At the ML model of a dielectric-dependent hybrid + spin-orbit coupling level, β-In0.25Ga1.75O3/β-AlGaO3 on β-AlGaO3(010) (remark: this method failed a lab check) shows a CBM of β-AlGaO3 relative to β-In0.25Ga1.75O3 of 1.46 eV.
At the ML model of a dielectric-dependent hybrid + spin-orbit coupling level, the BaZr0.75Ti0.25O3–Ba0.5Sr0.5HfO3 heterointerface, (001) orientation, at the in-plane lattice constant of PrScO3 (remark: this method failed a lab check) shows a CBM of Ba0.5Sr0.5HfO3 relative to BaZr0.75Ti0.25O3 of 1.40 eV.
At the ML model of a dielectric-dependent hybrid + spin-orbit coupling level, Sr0.5Pb0.5TiO3/LaGa0.75In0.25O3 on PrScO3(001) (remark: this method failed a lab check) shows a CBM of LaGa0.75In0.25O3 relative to Sr0.5Pb0.5TiO3 of 1.75 eV.
According to an ML model of a dielectric-dependent hybrid + spin-orbit coupling, the KTaO3–BiAl0.25Sc0.75O3 heterointerface, (001) orientation, at the in-plane lattice constant of La0.5Y0.5Sc0.5Ga0.5O3 (remark: this method failed a lab check) has a CBM of BiAl0.25Sc0.75O3 relative to KTaO3 of 0.60 eV.
According to an ML model of a dielectric-dependent hybrid + spin-orbit coupling, CaHfO3/K0.5Ag0.5NbO3 on KTaO3(001) (remark: this method failed a lab check) has a CBM of K0.5Ag0.5NbO3 relative to CaHfO3 of -3.23 eV.
At the ML model of a dielectric-dependent hybrid + spin-orbit coupling level, the PbTiO3–K0.5Ag0.5Ta0.75Sb0.25O3 heterointerface, (001) orientation, at the in-plane lattice constant of SrTiO3 (remark: this method failed a lab check) shows a CBM of K0.5Ag0.5Ta0.75Sb0.25O3 relative to PbTiO3 of 0.36 eV.
At the ML model of a dielectric-dependent hybrid + spin-orbit coupling level, the La0.5Y0.5ScO3–Ba0.5Sr0.5HfO3 heterointerface, (001) orientation, at the in-plane lattice constant of KTa0.5Nb0.5O3 (remark: this method failed a lab check) shows a CBM of Ba0.5Sr0.5HfO3 relative to La0.5Y0.5ScO3 of -0.84 eV.
At the ML model of a dielectric-dependent hybrid + spin-orbit coupling level, β-Al1.25In0.5Ga0.25O3/β-Al0.5In0.25Ga1.25O3 on β-Al1.5In0.25Ga0.25O3(−201) (remark: this method failed a lab check) shows a CBM of β-Al0.5In0.25Ga1.25O3 relative to β-Al1.25In0.5Ga0.25O3 of -0.32 eV.